1. amorphous HfO2-Ta2O5-SrO (molar ratio 84.7:5.8:9.5): ML-DFT (r2SCAN) (remark: a learned potential made the glass) εs 18.4
2. amorphous ZrO2-TiO2 (molar ratio 59:41): ML-DFT (r2SCAN) (remark: a learned potential made the glass) εs 26.0
3. amorphous Te52Sb28S13As7: ML-DFT (r2SCAN) (remark: a learned potential made the glass) εs 38.7
4. amorphous La2O3-BaO-Ta2O5 (molar ratio 27.9:52.9:19.1): ML-DFT (r2SCAN) (remark: a learned potential made the glass) εs 18.4
5. amorphous Ge94Bi6 oxide: ML-DFT (r2SCAN) (remark: a learned potential made the glass) εs 6.16
6. amorphous Bi49Al47Ta4 oxide: ML-DFT (r2SCAN) (remark: a learned potential made the glass) εs 17.5
7. amorphous Ge17Sb9Se74: ML-DFT (r2SCAN) (remark: a learned potential made the glass) εs 10.5
8. amorphous As32S61Se7: ML-DFT (r2SCAN) (remark: a learned potential made the glass) εs 8.2
9. amorphous TiO2-PbO-Nb2O5 (molar ratio 48.9:42.4:8.7): ML-DFT (r2SCAN) (remark: a learned potential made the glass) εs 27.1
10. amorphous SiO2-CaO-TeO2 (molar ratio 67:30:3): ML-DFT (r2SCAN) (remark: a learned potential made the glass) εs 6.80
11. amorphous ZrO1.22N0.52: ML-DFT (r2SCAN) (remark: a learned potential made the glass) εs 28.0
12. amorphous TiO2-La2O3 (molar ratio 83:17): ML-DFT (r2SCAN) (remark: a learned potential made the glass) εs 28.2
13. amorphous Si0.41B0.06C0.39H0.14 (density 2.181 g/cm³): ML-DFT (r2SCAN) (remark: a learned potential made the glass) εs 9.7
14. amorphous Ta63Al28Si9 oxide: ML-DFT (r2SCAN) (remark: a learned potential made the glass) εs 12.6
15. amorphous aluminum tellurium oxynitride (Al<sub>0.81</sub>Te<sub>0.19</sub>O<sub>0.623</sub>N<sub>0.648</sub>): ML-DFT (r2SCAN) (remark: a learned potential made the glass) εs 11.9
16. amorphous Ta82Na18 oxide: ML-DFT (r2SCAN) (remark: a learned potential made the glass) εs 17.7
17. amorphous La66Ti19Ca10Zr5 oxide: ML-DFT (r2SCAN) (remark: a learned potential made the glass) εs 24.1
18. amorphous Zr66Al26Ba8 oxide: ML-DFT (r2SCAN) (remark: a learned potential made the glass) εs 18.6
19. amorphous ZrO2-Ta2O5 (molar ratio 79.5:20.5): ML-DFT (r2SCAN) (remark: a learned potential made the glass) εs 22.4
20. amorphous Zr95H5 (density 2.249 g/cm³): ML-DFT (r2SCAN) (remark: a learned potential made the glass) εs 16.7
21. amorphous Si0.76H0.24 (density 2.284 g/cm³): ML-DFT (r2SCAN) (remark: a learned potential made the glass) εs 14.8
22. amorphous Hf0.53Y0.27Si0.12Zr0.08O1.45N0.28: ML-DFT (r2SCAN) (remark: a learned potential made the glass) εs 19.0
23. amorphous Al2O3/La2O3-doped B2O3 (16 mol% Al2O3 and 6 mol% La2O3): ML-DFT (r2SCAN) (remark: a learned potential made the glass) εs 5.20
24. amorphous Al42Si22Zr20Pb16 oxide: ML-DFT (r2SCAN) (remark: a learned potential made the glass) εs 11.3
25. amorphous B67Sn19Ta14 oxide: ML-DFT (r2SCAN) (remark: a learned potential made the glass) εs 7.07
26. amorphous Al2O3-Y2O3-HfO2 (molar ratio 55.3:20.2:24.6): ML-DFT (r2SCAN) (remark: a learned potential made the glass) εs 12.4
27. amorphous Si0.78N0.15H0.07 (density 2.191 g/cm³): ML-DFT (r2SCAN) (remark: a learned potential made the glass) εs 14.4
28. amorphous Ti44Hf28Si21Zr7 oxide: ML-DFT (r2SCAN) (remark: a learned potential made the glass) εs 17.1
29. amorphous S10Se90: ML-DFT (r2SCAN) (remark: a learned potential made the glass) εs 7.7
30. amorphous Ga2O3-In2O3-ZnO (31.6 mol% In2O3 and 24.6 mol% ZnO, balance Ga2O3): ML-DFT (r2SCAN) (remark: a learned potential made the glass) εs 13.5
31. amorphous Al2O3-HfO2 (molar ratio 75.4:24.6): ML-DFT (r2SCAN) (remark: a learned potential made the glass) εs 10.0
32. amorphous Se46S32In22: ML-DFT (r2SCAN) (remark: a learned potential made the glass) εs 13.9